{"compound": "molybdic oxide", "space_group": "P4/nmm", "system": "(001) face, from the bulk band edges", "method": "ML-HSE06 hybrid DFT", "valence band maximum below the vacuum level [eV]": 8.57}